Surrogate-model predictions

Pmmn RuB2(100) on Pm-3m HoTl(110) by surrogate r2SCAN+rVV10 → ideal work of separation (W_sep) 2.87 J/m²
cubic ScAl3(100) on monoclinic HfTe3(001) by surrogate r2SCAN+rVV10 → ideal work of separation (W_sep) 1.13 J/m²
Pm-3m YMg(110) on Cmce Ga(001) by surrogate r2SCAN+rVV10 → ideal work of separation (W_sep) 2.25 J/m²
hcp Er(0001) on cubic Rb2TeCl6(111) by surrogate r2SCAN+rVV10 (remark: this method failed a lab check: work of separation) → ideal work of separation (W_sep) 2.33 J/m²